Neither calculated nor measured, every value below is a machine-learned model's estimate of what the named method would find. Some random noise has been added.

ML-HSE06 predicts the defect-defect binding energy for the nearest-neighbour pair of Si occupying one S site and a single C interstitial in MoS2 (P63/mmc) (remark: all defects neutral) to be 1.1 eV.
The ML-r2SCAN result for the segregation energy of Ni at an interstitial site at the interface of Y5Ge3 on Si(001) (remark: an idealized interface) is -1.5 eV.
For a single Sc interstitial at the Na/Si(001) interface (remark: an idealized interface), we find the ML-r2SCAN best-site segregation energy (interface minus semiconductor interior) to be -1.62 eV.
Modelling an interface between Gd5Si3 and Ge(111) containing an extra Mo atom between lattice sites (remark: an idealized interface) with ML-r2SCAN, one finds that the minimum segregation energy (interface minus semiconductor interior, at the most favourable site) is -4.8 eV.
Next is a pair of adjacent defects in silicon comprising Mo at a site normally held by Si and a substitutional Y atom, where ML-HSE06 puts the binding energy (drop in energy from two distant neutral defects to one neutral pair) at 2.41 eV.
The ML-r2SCAN functional places the interfacial segregation energy (energy at the preferred interface site, taking the semiconductor interior as zero) for an interface between V and Ge(001) containing Bi on a host lattice site (remark: an idealized interface) at -1.1 eV.
With exchange and correlation described by ML-HSE06, the binding energy (cost of moving the two defects far apart, all species neutral) for a single Zr atom replacing Si and a single F atom replacing Ge side by side in SiGe, ordered as zinc blende (the real alloy is random) is 2.9 eV.
In this work, the binding energy (neutral pair relative to its separate neutral parts, positive if bound) for a defect pair in silicon with Na occupying one Si site next to the Ni_Si substitutional defect at the ML-HSE06 level is about 1.7 eV.
If you need the pairing energy (isolated neutral defects minus neutral pair, positive if bound) for the nearest-neighbour configuration of an extra Li atom between lattice sites and a single Nb interstitial in germanium, ML-HSE06 gives about 0.8 eV.
ML-HSE06 predicts the incremental binding energy (separate cluster and interstitial minus the combined complex, all neutral) for a vacancy whose nearest neighbours include four Se in Ge after capturing an extra Ni atom between lattice sites to be about 1.44 eV.
For SiGe with substitutional C on the Si site sitting right next to interstitial Cu, ML-HSE06 gives the neutral complex binding energy as 0.14 eV.
If you need the relaxed separation energy per unit area for the Pd(111)/WC-ended W2C(110) (ζ-Fe2N structure) stack with S at an areal density of 6.7 nm^-2 between the layers (remark: not checked against measurements), ML-r2SCAN gives 1.5 J/m².
For substitutional Bi on the Si site at an interface site in the Cr3Ge/SiGe(001) stack (remark: an idealized interface), ML-r2SCAN gives the segregation energy per dopant atom as -1.4 eV.
ML-r2SCAN | a substitutional Ga atom at the interface of Ge(111) with an overlayer of TaPd3 (relaxed from COD 1523443) (remark: an idealized interface) | interfacial segregation energy (energy at the preferred interface site, taking the semiconductor interior as zero) | -0.7 eV
Checked the ML-r2SCAN interfacial dopant segregation energy for P at a site normally held by Si where Na meets Si(110) (remark: an idealized interface) and got -1.6 eV.
For the defect-defect binding energy for a pair of adjacent defects in zinc-blende GaP comprising S substituting for P and Zn at a site normally held by Ga (remark: all defects neutral), the ML-HSE06 value is 2.1 eV.
